amorphous Ge29Ga10Si10Se51 was studied in ML-r2SCAN+D3 (remark: a learned potential made the glass), where its predicted bandgap without tail states equals 1.6 eV.

Sn18As5Se6S4O3 [C2/m] was studied in ML-r2SCAN+rVV10, where its plasma frequency equals 2.3 eV.

crystalline Mo3Ga on top of a-Al2O3, with 7 O/nm² at the interface was studied in ML-r²SCAN (remark: a learned potential made the glass), where its work per unit area to separate the interface without relaxation equals 1.8 J m-2.

C10H12CuN8O [P-1] was studied in ML-r2SCAN+rVV10, where its me* equals 28 m_0.

Within ML-r²SCAN, Zr6ON5 [Cmc21] is found to have an electrical resistivity at 300 K of 51 micro-ohm cm.

Within ML-r2SCAN+rVV10, the (10-1) face of CaSb2S4 [C2/m, #12] (from the bulk band edges) is found to have an ionization potential of 5.2 eV.

Within ML-r2SCAN+rVV10, Cmcm ZrSi(010) on P63/mmc BaAgP(0001) (remark: this method failed a lab check) is found to have an ideal work of separation (W_sep) of 0.7 J m-2.

amorphous SiO2/HfO2 with an oxide layer of 50% Ca and 50% V was studied in ML-r²SCAN (remark: a learned potential made the glass; this method failed a lab check; the HfO2 is largely crystalline), where its ΔVt equals -0.46 V.

Within ML-r2SCAN with HSE06 band edges, VSn2 on Ge(001) (remark: this method failed a lab check) is found to have an Ec − EF at the interface of 0.7 eV.

Within ML-r²SCAN, Hf2Pd2La2InGa [P-4m2] is found to have an enthalpy of formation of -0.6 eV/atom.

A missing H atom (v_H) in C32H28F6N8O4Zn [P-1, #2] was studied in ML-HSE (remark: further charges may be stable), where its acceptor ionization energy (0/−1) equals 3.6 eV.

Within ML-r²SCAN, Bi2ZrO5 [Pm] is found to have a G of 42 GPa.

TiS on 4H-SiC(0001) was studied in ML-r2SCAN with HSE06 band edges (remark: this method failed a lab check), where its Ec − EF at the interface equals 0.6 eV.

Within ML-r2SCAN+rVV10, ordered Mg0.75Zn0.25Sc2Se4 [R3m, #160] is found to have a me* of 0.4 m_0.

Within ML-HSE, LiAgRhF5 [C2/c, #15] is found to have a high-frequency relative permittivity of 2.7.

Within ML-r²SCAN, Ba2PrSbO6 [R-3, #148] is found to have a low-frequency dielectric constant of 23.

The (101) face of Gd2W2O9 [Pbcn, #60] (from the bulk band edges) was studied in ML-HSE, where its ionization potential equals 8.2 eV.

the junction between Al0.875Ga0.125Sb and AlAs0.875P0.125 on GaSb(001) was studied in ML-HSE06+SOC (remark: this method failed a lab check), where its valence band lineup (first layer measured from the second layer) equals 0.5 eV.

Mg4MnBeSe5S [I-4, #82] was studied in ML-r2SCAN and PBEsol+U, where its low-frequency dielectric constant equals 7.

Within ML-r2SCAN and r2SCAN+rVV10, InGa2AsTe2Se [Pmm2, #25] is found to have a low-frequency dielectric constant of 13.

K2LiAlI6 [P-3m1, #164] was studied in ML-r²SCAN, where its me* equals 0.6 m_0.

Within ML-r2SCANh, Ca23MgZr4O32 [P-3, #147] is found to have a predicted band gap Eg of 5.5 eV.

YTe3 [Cmcm, #63] was studied in ML-GGA-PBEsol, where its electrical resistivity at 300 K equals 20 micro-ohm cm.

Within ML-r2SCAN+rVV10, amorphous Sb39Ge15Te46 (remark: a learned potential made the glass) is found to have a modulus of elasticity of 24 GPa.

Within ML-r2SCAN with HSE06 band edges, ScCo/AlGaAs2(110) (remark: this method failed a lab check) is found to have an Ec − EF at the interface of 0.6 eV.

non-crystalline Mo62W25Fe13 was studied in ML-r²SCAN (remark: a learned potential made the glass), where its mass density (ρ) equals 12.1 g/cm3.

Within ML-RPBE, the (0001) face of Y8CP3S4 [R-3m, #166] is found to have a ΔE_COOH* (RPBE) of -1.8 eV.

Within ML-r2SCAN+rVV10, bilayer NiSb2S4 (remark: this method failed a lab check) is found to have a work of adhesion (Wad) of 0.36 J m-2.

Within an ML model of a learned potential, amorphous Si29Se71 is found to have a mass density (ρ) of 3.1 g/cm3.

Fe6Sn2C [P-3m1, #164] was studied in ML-r²SCAN, where its enthalpy of formation equals 0.2 eV/atom.

Within ML-r²SCAN, BaMg2Ag2Sn2 [R-3m] is found to have an enthalpy of formation of -0.4 eV/atom.

KCl(001) (rock salt structure) covered by Au(111) was studied in ML-r2SCAN+rVV10 with HSE06 band edges, where its Ec − EF at the interface equals 3.8 eV.